Predictions of a model fitted to DFT for materials that may not exist (not first-principles results):

Task: estimate the ML-DFT-r2SCAN result for Ti5Ni42Sn7Te15 (titanium nickel tin telluride) [Pm, No. 6].
Answer: predicted bandgap energy 0.0 eV

Task: estimate the ML-DFT-r2SCAN result for MgMnP2Pd10 [P4/mmm, No. 123].
Answer: predicted bandgap energy 0.0 eV

Task: estimate the ML-r2SCAN+U result for LiCaCrSi3O9 [Imma].
Answer: predicted bandgap energy 3.6 eV

Task: estimate the ML-DFT-r2SCAN result for BaGa2GeO6 [C2/c, No. 15].
Answer: predicted bandgap energy 3.5 eV

Q: What does ML-r2SCAN+U give for Y3Ti6Cr5O24 (yttrium titanium chromium oxide) [P1, No. 1]?
A: The predicted bandgap energy is 2.1 eV.

Task: estimate the ML-DFT-r2SCAN result for KFeSiS4 [I-4, No. 82].
Answer: predicted bandgap energy 1.3 eV

Q: What does ML-DFT-r2SCAN give for ZrRuPo [F-43m, No. 216]?
A: The predicted bandgap energy is 0.7 eV.

Task: estimate the ML-DFT-r2SCAN result for Cu9Al3Si (copper aluminum silicide) [P-43m, No. 215].
Answer: predicted bandgap energy 0.0 eV

Q: What does ML-DFT-r2SCAN give for UIrPt4 intermetallic [F-43m, No. 216]?
A: The predicted bandgap energy is 0.0 eV.

Q: What does ML-DFT-r2SCAN give for Mo2MgGa intermetallic [Pc, No. 7]?
A: The predicted bandgap energy is 0.0 eV.

Q: What does ML-DFT-r2SCAN give for SrPt2B2 [P-62m]?
A: The predicted bandgap energy is 0.0 eV.

Task: estimate the ML-DFT-r2SCAN result for Na3Sr2NbO6 [C2/m].
Answer: predicted bandgap energy 4.1 eV

Task: estimate the ML-DFT-r2SCAN result for Ti6CuW3 intermetallic [P21/m, No. 11].
Answer: predicted bandgap energy 0.0 eV

Q: What does ML-DFT-r2SCAN give for HfYCTe [P63mc, No. 186]?
A: The predicted bandgap energy is 0.0 eV.

Task: estimate the ML-DFT-r2SCAN result for La6Cu5Au [C2/m].
Answer: predicted bandgap energy 0.0 eV

Q: What does ML-r2SCAN+rVV10 give for CoCd3 intermetallic [I4/mmm, No. 139]?
A: The predicted bandgap energy is 0.0 eV.